Neural-network predictions for known or invented materials (not calculations):

Task: estimate the ML-HSEsol result for BeO3Si (Aem2, orthorhombic).
Answer: estimated VBM–CBM gap 7.70 eV

Q: What does ML-r²SCAN give for a dilute Ga solute in body-centered cubic Mo?
A: The solution energy E_sol (elemental solute reference) is -0.22 eV.

Q: What does ML-r²SCAN+rVV10 with HSE06 band edges give for the Ag2ZnSnS4(001)/CaF2(110) interface?
A: The hole barrier from the film into the substrate is 4.08 eV.

Q: What does ML-r²SCAN give for InAs(110) covered by LuSi?
A: The interface energy E_int is -0.15 J/m2.

Q: What does ML-r²SCAN with HSE06 band edges give for a Cl-for-O substitution in ordered Hf0.75Ti0.25O2 (I-42m, tetragonal) (remark: further charges may be stable)?
A: The (1+/0) level relative to the valence band maximum is 4.27 eV.

Task: estimate the ML-r²SCAN result for La8RhSb2 (C2/m).
Answer: formation energy -0.69 eV/atom

Task: estimate the ML-r²SCAN+rVV10 result for the Os(0001)/anti-CdI2-type Ta2C(01−12) interface (remark: this method failed a lab check).
Answer: reversible work per unit area to separate the interface into two free surfaces 4.48 J/m2

Task: estimate the ML-r²SCAN result for BaSn2O5 (P212121).
Answer: formation energy -2.17 eV/atom

Task: estimate the ML-r²SCAN result for Y4ZnGe3 (Pmm2).
Answer: Drude plasma energy ħΩ_p 2.96 eV

Task: estimate the ML-r²SCAN result for ILuO6Ra (P312, trigonal).
Answer: electron band mass 0.59 m0

Q: What does ML-r²SCAN+rVV10 give for the Nb(110)/rock salt-type ScN(001) interface (remark: this method failed a lab check)?
A: The reversible work per unit area to separate the interface into two free surfaces is 2.07 J/m2.

Task: estimate the ML-r²SCAN result for the (131) surface of BaGa2O4 (Cmcm).
Answer: surface formation energy 0.65 J/m2

Q: What does ML-r²SCAN give for amorphous Si90As10 oxide (remark: a learned potential made the glass)?
A: The dielectric constant κ (static) is 3.95.

Q: What does ML-HSE06 + spin-orbit coupling give for Si0.09375Ge0.90625/Al0.8125Ga0.1875As on GaAs(110) (remark: this method failed a lab check)?
A: The electron barrier from the first layer into the second layer is 0.13 eV.

Task: estimate the ML-r²SCAN+rVV10 result for Ag(111) grown on Nb3B2(110), coincidence cell 2 (remark: this method failed a lab check).
Answer: work per unit area to separate the interface into two free surfaces 3.00 J/m2

Task: estimate the ML-r²SCAN result for Cs3H7Sr2 (I4/mmm, tetragonal).
Answer: electron band mass 0.68 m0

Task: estimate the ML-r²SCAN with HSE06's shift result for amorphous Hf77Y23 oxynitride with 18% N (remark: a learned potential made the glass; this method failed a lab check).
Answer: estimated Tauc gap energy ET 3.98 eV

Q: What does an ML model of a dielectric-dependent hybrid + spin-orbit coupling give for the junction between β-Ga2O3 and β-(AlxIn1−x)2O3 (x = 0.75) grown on β-In2O3(001) (remark: this method failed a lab check)?
A: The hole barrier from the first layer into the second layer is 0.39 eV.

Q: What does ML-r²SCAN give for Au5CuHgMg (I4/mmm, tetragonal)?
A: The Drude plasma energy ħΩ_p is 7.05 eV.

Task: estimate the ML-r²SCAN+U+rVV10 result for Tl3MnCl5 (C2).
Answer: shear modulus μ 7.5 GPa

Task: estimate the ML-r²SCAN+rVV10 result for a (01-12)-oriented surface of Ir2Ti7 (P-3m1, trigonal).
Answer: vacuum work function 3.94 eV

Task: estimate the ML-PBEsol result for the (11-22) surface of NiRh2Sb3 (P63/mcm).
Answer: vacuum work function 4.70 eV

Task: estimate the ML-r²SCAN+rVV10 result for amorphous HfAlLaOx (Hf:Al:La = 51:31:18) (remark: a learned potential made the glass).
Answer: mass density ρm 7.24 g/cm³

Q: What does ML-r²SCAN give for ordered Al0.5Ga2.5Ni (Immm, orthorhombic)?
A: The Drude plasma energy ħΩ_p is 5.89 eV.

Q: What does ML-r²SCAN+rVV10 with HSE06 band edges give for the ML MoSi2N4/Nb2CS2 interface (remark: this method failed a lab check)?
A: The n-type Schottky barrier is 1.90 eV.

Task: estimate the ML-r²SCAN result for MgSc on an a-SiO2 substrate (remark: a learned potential made the glass; this method failed a lab check).
Answer: WF_eff 3.34 eV

Task: estimate the ML-HSE06 + spin-orbit coupling result for the junction between CdxMg1−xSe (x = 0.5) and HgxCd1−xS (x = 0.5625) grown on InP(001) (remark: this method failed a lab check).
Answer: hole barrier from the first layer into the second layer -0.16 eV

Task: estimate the ML-HSE06 result for Ag3F2Ni2 (P-42m, tetragonal).
Answer: estimated VBM–CBM gap 0.00 eV

Q: What does ML-r²SCAN give for CrH (I41/amd)?
A: The compression modulus is 114 GPa.

Task: estimate the ML-r²SCAN+rVV10 with HSE06 band edges result for Zn(0001) on NaCl(001) (rock salt structure).
Answer: n-type Schottky barrier 3.07 eV

Task: estimate the ML-r²SCAN+rVV10 result for Ca2CdSb2 (Pnma, orthorhombic).
Answer: electron band mass 0.41 m0

Task: estimate the ML-r²SCAN result for C5CeO15Zn3 (P21, monoclinic).
Answer: electron band mass 48 m0